Estimates from a network trained on simulations for real and hypothetical materials:

Within ML-DFT-r2SCAN, ScZr2Bi (P42/n) is found to have a magnetic moment of 0.001 μB/atom. Cd2S2Se4SrTl2 (No. 36) was studied in ML-DD-r2SCANH with spin-orbit coupling, where its excess of the least direct gap over the band gap by DD-r2SCANH equals 0.007 eV.